Properties predicted by machine learning for materials that may not exist (not simulated directly).

When a film of tetragonal bismuth oxytelluride (112) on trigonal magnesium chloride (0001) is calculated with ML-r2SCAN+rVV10, the shortest distance across is 3.42 Å.
We ran ML-r2SCAN+rVV10 on a film of tetragonal zirconia (001) on cubic titanium carbide (100) and found that its shortest distance across is 1.93 Å.
When Fm-3m Co2FeAl(110) on Pnma CuSbS2(001) is calculated with ML-r2SCAN+rVV10, the shortest distance across is 2.21 Å.
We ran ML-r2SCAN+rVV10 on P63/mmc Mg(0001) on P42/mnm SnO2(110), fit 2 and found that its shortest distance across is 1.96 Å.
When a film of monoclinic Ga4GeO8 (20-1) on cubic calcium oxide (100) is calculated with ML-r2SCAN+rVV10, the shortest distance across is 2.42 Å.
We ran ML-r2SCAN+rVV10 on a film of spinel magnesium indium sulfide (100) on HgZnS2 (001) (P-4m2) [zincblende (100)] and found that its shortest distance across is 2.46 Å.
When a film of palmierite-type strontium orthovanadate (0001) on rhombohedral magnesium cyanamide (01-12) is calculated with ML-r2SCAN+rVV10, the shortest distance across is 2.15 Å.
We ran ML-r2SCAN+rVV10 on a film of cubic TiRu (100) on fcc gold (111) and found that its shortest distance across is 2.68 Å.
We ran ML-r2SCAN+rVV10 on a film of rhombohedral PtTe (0001) on cubic gallium (100) and found that its shortest distance across is 2.75 Å.
When a film of tetragonal Cr5B3 (001) on trigonal MgAl2C2 (0001) is calculated with ML-r2SCAN+rVV10, the shortest distance across is 2.06 Å.
When a film of fcc copper (110) on rhombohedral RbTmS2 (10-14) is calculated with ML-r2SCAN+rVV10, the shortest distance across is 2.27 Å.
When a film of bcc niobium (110) on rhombohedral KNdTe2 (10-14) is calculated with ML-r2SCAN+rVV10, the shortest distance across is 2.85 Å.
We ran ML-r2SCAN+rVV10 on P42/mnm Ti2N(110) on Fm-3m Cu(111), fit 4 and found that its shortest distance across is 2.39 Å.
When a film of cubic barium fluoride (111) on tetragonal CoPt (001) is calculated with ML-r2SCAN+rVV10, the shortest distance across is 2.07 Å.
We ran ML-r2SCAN+rVV10 on a film of tetragonal Ti4O5 (001) on TiSi2-type RuAl2 (111) and found that its shortest distance across is 2.05 Å.
When a film of tetragonal calcium peroxide (001) on orthorhombic dicalcium stannide (001) is calculated with ML-r2SCAN+rVV10, the shortest distance across is 2.06 Å.
We ran ML-r2SCAN+rVV10 on a film of hexagonal niobium diselenide (0001) on fcc rhodium (100) and found that its shortest distance across is 2.42 Å.
We ran ML-r2SCAN+rVV10 on a film of trigonal cadmium metaarsenate (10-11) on trigonal barium zincate (0001) and found that its shortest distance across is 1.80 Å.
When a film of tetragonal magnesium fluoride (101) on monoclinic Ba3As14 (010) is calculated with ML-r2SCAN+rVV10, the shortest distance across is 2.54 Å.
We ran ML-r2SCAN+rVV10 on P-6m2 WC(11-20) on R-3c LaAlO3(11-20) and found that its shortest distance across is 1.97 Å.
When a film of orthorhombic ditungsten carbide (010) on CaFe2O4-type strontium yttrium oxide (100) is calculated with ML-r2SCAN+rVV10, the shortest distance across is 1.94 Å.
When Fm-3m TaN(100) on I41/a SrWO4(001) is calculated with ML-r2SCAN+rVV10, the shortest distance across is 2.08 Å.
When a film of AlB2-type yttrium disilicide (11-20) on hexagonal praseodymium (0001) is calculated with ML-r2SCAN+rVV10, the shortest distance across is 2.95 Å.
When a film of zinc-blende zinc telluride (110) on orthorhombic HfGeTe4 (010) is calculated with ML-r2SCAN+rVV10, the shortest distance across is 3.18 Å.